In0.125Al0.1875Ga0.6875As/Al0.6875Ga0.3125P on GaAs(110) was studied in ML-HSE06 + SOC (remark: this method failed a lab check), where its electron barrier from the first layer into the second equals -0.10 eV.

Within ML-r²SCAN+rVV10, a film of CdSe (110) [F$\bar{4}$3m] on RuB$_{2}$ (100) [Pmmn], coincidence cell 2 (remark: this method failed a lab check) is found to have a work of separation of 1.42 J/m².

Within ML-r²SCAN, gadolinium chromium oxide (Gd$_{2}$Cr$_{3}$O$_{12}$) [I2$_{1}$2$_{1}$2$_{1}$, no. 24] (remark: without LO-TO splitting) is found to have a highest zone-center phonon frequency of 1001 cm⁻¹.

The $\mathrm{V_{O}}$ defect in ScBO$_{3}$ [R$\bar{3}$c, no. 167] was studied in ML-DD-RSH-CAM (remark: further charges may be stable), where its transition level above valence band (0/-1) equals 7.20 eV.

Within ML-r²SCAN with HSE06 band edges, the $\mathrm{Ne_{i}}$ defect in pyrochlore Nd$_{2}$Pt$_{2}$O$_{7}$ (in the growth environment that most promotes this defect) (remark: further charges may be stable) is found to have a formation energy with Fermi level in mid gap of 2.79 eV.

Ta$_{4}$NiAl$_{12}$ intermetallic [Im$\bar{3}$m, no. 229] was studied in ML-r²SCAN (remark: without LO-TO splitting), where its highest zone-center phonon frequency equals 404 cm⁻¹.

Within ML-r²SCAN, ordered GaSb$_{0.75}$As$_{0.25}$ [P$\bar{4}$3m, no. 215] is found to have an electronic permittivity by r2SCAN of 15.2.

An isolated Ga impurity in Al [Fm$\bar{3}$m, no. 225] was studied in ML-r²SCAN, where its heat of solution from its element equals 0.30 eV.

The (001) face of ordered BiOI$_{0.5}$Cl$_{0.5}$ [Pmm2, no. 25] was studied in ML-r²SCAN+D4, where its surface energy equals 0.14 J/m².

The (11-2) surface of Na5Rh2O12 [C2/m] was studied in ML-r²SCAN, where its work function equals 5.31 eV.

ordered Ca$_{0.5}$Sr$_{0.5}$S$_{0.5}$Se$_{0.5}$ [R3m, no. 160] was studied in ML-r²SCAN+rVV10, where its estimated band gap equals 2.59 eV.

Ra3CeBe4Se8S3 [Imm2] was studied in ML-r²SCAN and r²SCAN+rVV10, where its static dielectric constant equals 12.2.

Within ML-r²SCAN, MgCaSi2O6 [R3] (remark: without LO-TO splitting) is found to have a highest zone-center phonon frequency of 885 cm⁻¹.

GaF$_{3}$ (11$\bar{2}$0) [R$\bar{3}$c] contacted by YZn (111) [Pm$\bar{3}$m], coincidence cell 2 was studied in ML-r²SCAN+rVV10 with HSE06 band edges (remark: this method failed a lab check), where its electron barrier equals 0.61 eV.

Within ML-r²SCAN, the (130) face of gadolinium gallium hafnium nitride (Gd$_{2}$GaHf$_{3}$N$_{3}$) [Cmcm, no. 63] is found to have a surface energy of 1.62 J/m².

Within ML-r²SCAN+rVV10 with HSE06 band edges, Fm-3m Au(110) on P2/c MgWO4(010), fit 4 (remark: this method failed a lab check) is found to have an electron barrier of 1.32 eV.

The (150) face of niobium vanadium sulfide (NbV$_{2}$S$_{4}$) [Immm, no. 71] was studied in ML-r²SCAN, where its work function equals 4.66 eV.

C$_{4}$F$_{4}$N$_{6}$ [Fdd2, no. 43] was studied in ML-HSE06, where its estimated band gap equals 5.15 eV.

Within ML-r²SCAN on a learned potential's paths, silver vacancy hopping in potassium silver tin sulfide (K$_{2}$Ag$_{2}$SnS$_{4}$) [Fddd, no. 70] (ion charge: 1, path: the easiest) is found to have a migration barrier of 0.81 eV.

Zn$_{4}$B$_{2}$S$_{6}$O$_{25}$ [P$\bar{3}$, no. 147] was studied in ML-r²SCAN, where its electronic permittivity equals 2.68.

the junction between ZnS$_{1-x}$Te$_{x}$ (x = 0.5) and Al$_{x}$Ga$_{1-x}$As (x = 0.25), strained to GaAs (001) was studied in ML-HSE06 + SOC (remark: this method failed a lab check), where its hole barrier from the first layer into the second equals -0.26 eV.

Within ML-r²SCAN, Sr3SiP4 [Pnma] is found to have a formation energy of -1.04 eV per atom.

Within ML-HSE06, Co on Al's site in Ag2Al2Se3S [C2] (remark: further charges may be stable) is found to have a transition level above valence band (+1/0) of 0.01 eV.

Zr7Mo8Os2N [Im-3m] was studied in ML-r²SCAN, where its shear modulus equals 85 GPa.

In$_{4}$SnSe$_{2}$S$_{6}$ [Cm, no. 8] was studied in ML-r²SCAN, where its electronic permittivity equals 7.35.

The (120) face of beryllium gallium sulfide (BeGa$_{2}$S$_{4}$) [Cccm, no. 66] (from the bulk band edges) was studied in ML-HSE06, where its ionization potential equals 7.19 eV.

The (011) surface of LaIrO3 [C2/c] was studied in ML-r²SCAN+U, where its ionization potential equals 3.83 eV.

Within ML-r²SCAN+rVV10, the Pd (001)–Zr-terminated ZrB$_{2}$ (0001) interface (remark: this method failed a lab check) is found to have a work of separation of 5.61 J/m².

The (100) face of Li$_{3}$Mg$_{2}$V$_{5}$Au$_{30}$ intermetallic [Fm$\bar{3}$m, no. 225] was studied in ML-r²SCAN, where its surface energy equals 1.08 J/m².

The (001) face of HfCu$_{4}$Zn$_{8}$ intermetallic [I4/mmm, no. 139] was studied in ML-r²SCAN, where its work function equals 4.22 eV.

Within ML-r²SCAN, MgAu$_{2}$ZnGa intermetallic [P3m1, no. 156] is found to have a plasma frequency of 6.27 eV.

amorphous Si$_{0.74}$Ti$_{0.26}$ON$_{0.667}$ was studied in an ML model of a learned potential, where its density equals 2.96 g/cm³.